Properties predicted by machine learning for known or invented materials:

When amorphous Nb–Ge–Se (17 at.% Nb, 7 at.% Ge and 76 at.% Se) is calculated with ML-r2SCAN with HSE06's shift (remark: a learned potential made the glass; this method failed a lab check), the estimated Tauc gap is 1.45 eV.
When amorphous W95Nb5 oxide is calculated with ML-r2SCAN with HSE06's shift (remark: a learned potential made the glass; this method failed a lab check), the estimated Tauc gap is 3.91 eV.
We ran ML-r2SCAN with HSE06's shift on amorphous Ta0.67Ga0.21Hf0.12Ox (remark: a learned potential made the glass; this method failed a lab check) and found that its estimated Tauc gap is 4.79 eV.
We ran ML-r2SCAN with HSE06's shift on amorphous AlHfOx (Al:Hf = 83:17) (remark: a learned potential made the glass; this method failed a lab check) and found that its estimated Tauc gap is 5.94 eV.
We ran ML-r2SCAN with HSE06's shift on amorphous Te0.5Bi0.4Pb0.1Ox (remark: a learned potential made the glass; this method failed a lab check) and found that its estimated Tauc gap is 3.47 eV.
When amorphous Hf49Ti34Y17 oxide is calculated with ML-r2SCAN with HSE06's shift (remark: a learned potential made the glass; this method failed a lab check), the estimated Tauc gap is 4.34 eV.
When amorphous Al-B-O-N (cation ratio Al:B = 79:21, N/(N+O) = 0.2) is calculated with ML-r2SCAN with HSE06's shift (remark: a learned potential made the glass; this method failed a lab check), the estimated Tauc gap is 5.30 eV.
We ran ML-r2SCAN with HSE06's shift on amorphous NbZrOx (Nb:Zr = 80:20) (remark: a learned potential made the glass; this method failed a lab check) and found that its estimated Tauc gap is 4.20 eV.
When amorphous B0.37Si0.32La0.31Ox is calculated with ML-r2SCAN with HSE06's shift (remark: a learned potential made the glass; this method failed a lab check), the estimated Tauc gap is 6.53 eV.
We ran ML-r2SCAN with HSE06's shift on amorphous Si–Se–S (10 at.% Si, 36 at.% Se and 54 at.% S) (remark: a learned potential made the glass; this method failed a lab check) and found that its estimated Tauc gap is 1.93 eV.
We ran ML-r2SCAN with HSE06's shift on amorphous Al60Si27B13 oxynitride with 12% N (remark: a learned potential made the glass; this method failed a lab check) and found that its estimated Tauc gap is 5.78 eV.
When amorphous La-Te-W-O-N (cation ratio La:Te:W = 49:26:25, N/(N+O) = 0.34) is calculated with ML-r2SCAN with HSE06's shift (remark: a learned potential made the glass; this method failed a lab check), the estimated Tauc gap is 3.25 eV.
We ran ML-r2SCAN with HSE06's shift on amorphous Ga–Ge–Sb–Te (11 at.% Ga, 19 at.% Ge, 55 at.% Sb and 15 at.% Te) (remark: a learned potential made the glass; this method failed a lab check) and found that its estimated Tauc gap is 0.27 eV.
We ran ML-r2SCAN with HSE06's shift on amorphous Si-Al-O-N (cation ratio Si:Al = 90:10, N/(N+O) = 0.3) (remark: a learned potential made the glass; this method failed a lab check) and found that its estimated Tauc gap is 5.62 eV.
We ran ML-r2SCAN with HSE06's shift on amorphous Zr-La-O-N (cation ratio Zr:La = 63:37, N/(N+O) = 0.25) (remark: a learned potential made the glass; this method failed a lab check) and found that its estimated Tauc gap is 3.48 eV.
When amorphous indium-titanium (75 at.% In and 25 at.% Ti) is calculated with ML-r2SCAN with HSE06's shift (remark: a learned potential made the glass; this method failed a lab check), the estimated Tauc gap is 1.75 eV.